triclinic KPoO2(OH) (P-1, no. 2)
functional: ML-r2SCAN
energy offset of the second conduction band from the first: 0.60 eV

orthorhombic CsMgYF6 (Imma, no. 74)
functional: ML-r2SCAN
energy offset of the second conduction band from the first: 0.89 eV

tetragonal Sr4SnS5 (I4, no. 79)
functional: ML-r²SCAN+rVV10
energy offset of the second conduction band from the first: 0.58 eV

monoclinic C10H11BrClNO3 (P2_1, no. 4)
functional: ML-r²SCAN+rVV10
energy offset of the second conduction band from the first: 0.01 eV

SrTeO4 (Pnc2)
functional: ML-r2SCAN
energy offset of the second conduction band from the first: 1.59 eV

CaSr5Se6 (C2/m)
functional: ML-r2SCAN
energy offset of the second conduction band from the first: 0.69 eV

trigonal LiKZrF6 (P-31c, no. 163)
functional: ML-r2SCAN
energy offset of the second conduction band from the first: 0.00 eV

rhombohedral Ca3Sc3AgTe4S4 (R-3, no. 148)
functional: ML-r2SCAN
energy offset of the second conduction band from the first: 0.10 eV

CaP2F2 (C2/m)
functional: ML-r²SCAN+rVV10
energy offset of the second conduction band from the first: 0.74 eV

triclinic CsNpH2Cl8 (P-1, no. 2)
functional: ML-r²SCAN+rVV10
energy offset of the second conduction band from the first: 0.22 eV

SbTlO3 (P21/c)
functional: ML-r²SCAN+rVV10
energy offset of the second conduction band from the first: 0.06 eV

C11H15YO2 (P21)
functional: ML-r²SCAN+rVV10
energy offset of the second conduction band from the first: 0.02 eV